Neural-network predictions for materials that may not exist.

formula & theory & remark & result \\
\hline
AlGaN (12.5% Al)/InAlN (12.5% In) heterostructure on GaN(10$\bar{1}$0) & ML-HSE06 with spin–orbit coupling & this method failed a lab check & E$_{v}$(Al$_{0.125}$Ga$_{0.875}$N) - E$_{v}$(In$_{0.125}$Al$_{0.875}$N) 0.3 eV \\
In$_{0.8125}$Al$_{0.1875}$As$_{0.4375}$P$_{0.5625}$/In$_{0.75}$Ga$_{0.25}$As$_{0.3125}$P$_{0.6875}$ heterostructure on InP(001) & ML-HSE06 with spin–orbit coupling & this method failed a lab check & E$_{v}$(In$_{0.8125}$Al$_{0.1875}$As$_{0.4375}$P$_{0.5625}$) - E$_{v}$(In$_{0.75}$Ga$_{0.25}$As$_{0.3125}$P$_{0.6875}$) -0.1 eV \\
In0.1875Ga0.8125As/InP on GaAs(001) & ML-HSE06 with spin–orbit coupling & this method failed a lab check & E$_{v}$(In$_{0.1875}$Ga$_{0.8125}$As) - E$_{v}$(InP) 0.4 eV \\
In0.125Al0.875P/GaAs0.9375P0.0625 on GaP(001) & ML-HSE06 with spin–orbit coupling & this method failed a lab check & E$_{v}$(In$_{0.125}$Al$_{0.875}$P) - E$_{v}$(GaAs$_{0.9375}$P$_{0.0625}$) -1.1 eV \\
MgS/Hg$_{0.375}$Cd$_{0.625}$S$_{0.3125}$Te$_{0.6875}$ heterostructure on Hg$_{0.5}$Cd$_{0.5}$Te(001) & ML-HSE06 with spin–orbit coupling & this method failed a lab check & E$_{v}$(MgS) - E$_{v}$(Hg$_{0.375}$Cd$_{0.625}$S$_{0.3125}$Te$_{0.6875}$) -1.5 eV \\
In$_{0.1875}$Ga$_{0.8125}$As$_{0.9375}$P$_{0.0625}$/In$_{0.4375}$Ga$_{0.5625}$As$_{0.8125}$P$_{0.1875}$ heterostructure on GaAs(001) & ML-HSE06 with spin–orbit coupling & this method failed a lab check & E$_{v}$(In$_{0.1875}$Ga$_{0.8125}$As$_{0.9375}$P$_{0.0625}$) - E$_{v}$(In$_{0.4375}$Ga$_{0.5625}$As$_{0.8125}$P$_{0.1875}$) 0.0 eV \\
In$_{0.375}$Ga$_{0.625}$As$_{0.375}$Sb$_{0.625}$/CdSe heterostructure on InAs(001) & ML-HSE06 with spin–orbit coupling & this method failed a lab check & E$_{v}$(In$_{0.375}$Ga$_{0.625}$As$_{0.375}$Sb$_{0.625}$) - E$_{v}$(CdSe) 1.3 eV \\
Al0.5Ga0.5Sb/Al0.1875Ga0.8125Sb on Al0.5625Ga0.4375Sb(001) & ML-HSE06 with spin–orbit coupling & this method failed a lab check & E$_{v}$(Al$_{0.5}$Ga$_{0.5}$Sb) - E$_{v}$(Al$_{0.1875}$Ga$_{0.8125}$Sb) -0.2 eV \\
In$_{0.25}$Al$_{0.75}$As$_{0.625}$Sb$_{0.375}$/CdSSe (56.25% Se) heterostructure on In$_{0.9375}$Ga$_{0.0625}$As(001) & ML-HSE06 with spin–orbit coupling & this method failed a lab check & E$_{v}$(In$_{0.25}$Al$_{0.75}$As$_{0.625}$Sb$_{0.375}$) - E$_{v}$(CdS$_{0.4375}$Se$_{0.5625}$) 1.1 eV \\
InP/Hg$_{0.4375}$Zn$_{0.25}$Mg$_{0.3125}$S$_{0.5}$Se$_{0.5}$ heterostructure on InP(001) & ML-HSE06 with spin–orbit coupling & this method failed a lab check & E$_{v}$(InP) - E$_{v}$(Hg$_{0.4375}$Zn$_{0.25}$Mg$_{0.3125}$S$_{0.5}$Se$_{0.5}$) 0.5 eV \\
GaP/GaAs0.625P0.375 on GaAs(001) & ML-HSE06 with spin–orbit coupling & this method failed a lab check & E$_{v}$(GaP) - E$_{v}$(GaAs$_{0.625}$P$_{0.375}$) -0.2 eV \\
Al$_{0.0625}$Ga$_{0.9375}$As$_{0.75}$P$_{0.25}$/InAlP (50% In) heterostructure on GaAs(001) & ML-HSE06 with spin–orbit coupling & this method failed a lab check & E$_{v}$(Al$_{0.0625}$Ga$_{0.9375}$As$_{0.75}$P$_{0.25}$) - E$_{v}$(In$_{0.5}$Al$_{0.5}$P) 0.7 eV \\
AlAs0.5P0.5/AlAs0.8125P0.1875 on InP(001) & ML-HSE06 with spin–orbit coupling & this method failed a lab check & E$_{v}$(AlAs$_{0.5}$P$_{0.5}$) - E$_{v}$(AlAs$_{0.8125}$P$_{0.1875}$) -0.1 eV \\
CdSe/In0.875Al0.125As0.5625Sb0.4375 on ZnTe(001) & ML-HSE06 with spin–orbit coupling & this method failed a lab check & E$_{v}$(CdSe) - E$_{v}$(In$_{0.875}$Al$_{0.125}$As$_{0.5625}$Sb$_{0.4375}$) -1.2 eV \\
AlAsP (56.25% P)/AlP heterostructure on GaAs$_{0.5}$P$_{0.5}$(110) & ML-HSE06 with spin–orbit coupling & this method failed a lab check & E$_{v}$(AlAs$_{0.4375}$P$_{0.5625}$) - E$_{v}$(AlP) 0.2 eV \\
In$_{0.625}$Al$_{0.375}$As$_{0.9375}$Sb$_{0.0625}$/CdS heterostructure on InP(001) & ML-HSE06 with spin–orbit coupling & this method failed a lab check & E$_{v}$(In$_{0.625}$Al$_{0.375}$As$_{0.9375}$Sb$_{0.0625}$) - E$_{v}$(CdS) 1.4 eV \\
AlAsP (6.25% P)/AlGaP (31.25% Al) heterostructure on GaAs(001) & ML-HSE06 with spin–orbit coupling & this method failed a lab check & E$_{v}$(AlAs$_{0.9375}$P$_{0.0625}$) - E$_{v}$(Al$_{0.3125}$Ga$_{0.6875}$P) -0.1 eV \\
InGaAs (12.5% In)/AlAsP (93.75% P) heterostructure on GaAs(001) & ML-HSE06 with spin–orbit coupling & this method failed a lab check & E$_{v}$(In$_{0.125}$Ga$_{0.875}$As) - E$_{v}$(AlAs$_{0.0625}$P$_{0.9375}$) 0.9 eV \\
InAlP (6.25% In)/AlGaP (56.25% Al) heterostructure on Al$_{0.375}$Ga$_{0.625}$P(001) & ML-HSE06 with spin–orbit coupling & this method failed a lab check & E$_{v}$(In$_{0.0625}$Al$_{0.9375}$P) - E$_{v}$(Al$_{0.5625}$Ga$_{0.4375}$P) -0.2 eV \\
CdMgS (31.25% Cd)/InGaAs (6.25% In) heterostructure on In$_{0.1875}$Al$_{0.8125}$As(001) & ML-HSE06 with spin–orbit coupling & this method failed a lab check & E$_{v}$(Cd$_{0.3125}$Mg$_{0.6875}$S) - E$_{v}$(In$_{0.0625}$Ga$_{0.9375}$As) -2.1 eV \\
Hg$_{0.0625}$Zn$_{0.9375}$S$_{0.8125}$Te$_{0.1875}$/AlAs heterostructure on InAs(001) & ML-HSE06 with spin–orbit coupling & this method failed a lab check & E$_{v}$(Hg$_{0.0625}$Zn$_{0.9375}$S$_{0.8125}$Te$_{0.1875}$) - E$_{v}$(AlAs) -0.2 eV \\
In0.25Al0.125Ga0.625As/Al0.625Ga0.375As0.3125Sb0.6875 on InP(001) & ML-HSE06 with spin–orbit coupling & this method failed a lab check & E$_{v}$(In$_{0.25}$Al$_{0.125}$Ga$_{0.625}$As) - E$_{v}$(Al$_{0.625}$Ga$_{0.375}$As$_{0.3125}$Sb$_{0.6875}$) -0.3 eV \\
InGaAs (31.25% In)/InAsP (31.25% P) heterostructure on GaAs(001) & ML-HSE06 with spin–orbit coupling & this method failed a lab check & E$_{v}$(In$_{0.3125}$Ga$_{0.6875}$As) - E$_{v}$(InAs$_{0.6875}$P$_{0.3125}$) 0.0 eV \\
AlGaAs (31.25% Al)/In$_{0.3125}$Al$_{0.3125}$Ga$_{0.375}$As$_{0.125}$P$_{0.875}$ heterostructure on GaAs(001) & ML-HSE06 with spin–orbit coupling & this method failed a lab check & E$_{v}$(Al$_{0.3125}$Ga$_{0.6875}$As) - E$_{v}$(In$_{0.3125}$Al$_{0.3125}$Ga$_{0.375}$As$_{0.125}$P$_{0.875}$) 0.4 eV \\